Estimated by a model fitted to DFT

crystal	theory	remark	W_sep [J m-2]
CoPt (101) on RbIO3 (11-20)	surrogate r2SCAN+rVV10	this method failed a lab check: work of separation	0.92
RuB2 (100) on Hf5Si3 (0001)	surrogate r2SCAN+rVV10	-	3.95
Pm-3m BaNbO3(110) on Pna21 BiInO3(010)	surrogate r2SCAN+rVV10	this method failed a lab check: work of separation	2.59
CuAu (001) on KCl (100)	surrogate r2SCAN+rVV10	this method failed a lab check: work of separation	0.56
HfW2 (111) on LiPd (0001)	surrogate r2SCAN+rVV10	-	4.45
TmIn3 (111) on Hf (10-11)	surrogate r2SCAN+rVV10	-	2.84
Pt (111) on Ni3Si (111)	surrogate r2SCAN+rVV10	-	4.31
YRh2 (110) on Ba3SiO5 (112)	surrogate r2SCAN+rVV10	this method failed a lab check: work of separation	1.53
NbP (101) on ZnF2 (110)	surrogate r2SCAN+rVV10	this method failed a lab check: work of separation	0.82
Ti3Al (10-10) on Co3O4 (100)	surrogate r2SCAN+rVV10	this method failed a lab check: work of separation	6.29
TbZn (100) on NiSb (10-10)	surrogate r2SCAN+rVV10	-	2.62
Pd4S (100) on monoclinic ZrO2 (11-1)	surrogate r2SCAN+rVV10	this method failed a lab check: work of separation	1.28